* CdTe₂Zn (I-42d, no. 122), Zn-on-Cd antisite, in the growth that favours it most: ML-r²SCAN+rVV10 with HSE06 band edges (remark: further charges may be stable) formation energy E_f of the defect with charge +2 for a Fermi level at the top of the valence band 1.17 eV
* KLaS₄Se₄W₂ (P2₁/m, no. 11), N-on-S substitution, in the growth that favours it most: ML-r²SCAN with HSE06 band edges (remark: further charges may be stable) formation energy E_f of the defect with charge +2 for a Fermi level at the top of the valence band 2.23 eV
* AlNa₃Se₆Tm₂ (C2/m, no. 12), Al-on-Tm antisite, in the growth that favours it most: ML-r²SCAN+rVV10 with HSE06 band edges (remark: further charges may be stable) formation energy E_f of the defect with charge +2 for a Fermi level at the top of the valence band 0.57 eV
* O₅TaV (P2₁/c, no. 14), N-on-O substitution, in the growth that favours it most: ML-r²SCAN with HSE06 band edges (remark: further charges may be stable) formation energy E_f of the defect with charge +2 for a Fermi level at the top of the valence band 0.24 eV
* Al3BC (P63/mmc), C vacancy, in the growth that favours it most: ML-r²SCAN with HSE06 band edges (remark: further charges may be stable) formation energy E_f of the defect with charge +2 for a Fermi level at the top of the valence band 0.03 eV
* Cd₂MgSSe₂ (Cmc2₁, no. 36), vacancy on the Cd sublattice, in the growth that favours it most: ML-r²SCAN+rVV10 with HSE06 band edges (remark: further charges may be stable) formation energy E_f of the defect with charge +2 for a Fermi level at the top of the valence band 1.15 eV
* BaO₇Te₂Zn (Ama2, no. 40), C-on-O substitution, in the growth that favours it most: ML-r²SCAN with HSE06 band edges (remark: further charges may be stable) formation energy E_f of the defect with charge +2 for a Fermi level at the top of the valence band 1.94 eV
* TeAlSeS (F222), S vacancy, in the growth that favours it most: ML-r²SCAN with HSE06 band edges (remark: further charges may be stable) formation energy E_f of the defect with charge +2 for a Fermi level at the top of the valence band 1.02 eV
* Ba₃N₂ (Ia-3, no. 206), vacancy on the Ba sublattice, in the growth that favours it most: ML-r²SCAN with HSE06 band edges (remark: further charges may be stable) formation energy E_f of the defect with charge +2 for a Fermi level at the top of the valence band 1.54 eV
* CaGeAs2 (I-42d), Ge on As's site, in the growth that favours it most: ML-r²SCAN with HSE06 band edges (remark: further charges may be stable) formation energy E_f of the defect with charge +2 for a Fermi level at the top of the valence band 1.65 eV
* LiHf2N3 (Cmc21), interstitial N, in the growth that favours it most: ML-r²SCAN with HSE06 band edges (remark: further charges may be stable) formation energy E_f of the defect with charge +2 for a Fermi level at the top of the valence band 2.43 eV
* Cu16Zn8ThGe7S32 (P-42m), S vacancy, in the growth that favours it most: ML-r²SCAN+rVV10 with HSE06 band edges (remark: further charges may be stable) formation energy E_f of the defect with charge +2 for a Fermi level at the top of the valence band 1.46 eV